Predictions of a model fitted to DFT for materials that may not exist (not calculations).

orthorhombic B₃CuRh₄ (space group Pmmm, #47) was studied in ML-DFT (r2SCAN), where its formation energy from the elements equals -0.30 eV atom⁻¹.

Within ML-r2SCAN+rVV10, triclinic P₂₀H₂₂N₂S (space group P1, #1) is found to have an electron effective mass m* of 2.9 mₑ.

Within ML-r2SCAN+rVV10, the (112̄0) facet of rhombohedral CsYTe₄ (cesium yttrium telluride) (space group R3m, #160) is found to have a surface energy σ of 0.44 J/m2.

monoclinic Ca₄Cd₂GeO₁₁ (space group C2, #5) was studied in ML-r2SCAN+U and HSE06, where its static relative permittivity equals 10.5.

Within ML-DFT (r2SCAN), the (4-23) surface of BaSiB2Se6 (space group P1) (from the bulk band edges) is found to have an ionization potential (IP) of 5.72 eV.

Within ML-RPBE, the (110) facet of orthorhombic Ag₃GaAl₄ intermetallic (space group Pmn2₁, #31) is found to have an E_ads(H) from RPBE of 0.02 eV.

triclinic KCaNO₄ (space group P1̄, #2) was studied in ML-hybrid DFT (HSE06), where its estimated band gap equals 5.32 eV.

Within ML-r2SCAN+rVV10, Ag2AlSbTe4 (space group F-43m) is found to have a shear modulus G of 8.2 GPa.

amorphous Hf0.8Al0.2O1.38N0.35 on monolayer WSe2 was studied in ML-r2SCAN with hybrid band edges (remark: a learned potential made the glass; this method failed a lab check), where its conduction band offset (Hf₀.₈Al₀.₂O₁.₃₈N₀.₃₅ relative to WSe₂) equals 1.36 eV.

1L-WSSe (S side down) contacted by In (001) was studied in ML-r2SCAN+rVV10 with HSE06 band edges (remark: this method failed a lab check), where its Schottky barrier Φn equals 0.36 eV.

Within ML-r2SCAN+rVV10 with HSE06 band edges, the orthorhombic PbBr₂ (001)/tetragonal Nd₂O₂Te (103) interface (remark: 4f levels left out) is found to have a VBO (PbBr₂ relative to Nd₂O₂Te) of -2.16 eV.

Within ML-DFT (r2SCAN), monoclinic Li₃Mg₂Zn₂Al₃S₁₀ (space group P2₁, #4) is found to have an ε_elec from r2SCAN of 4.15.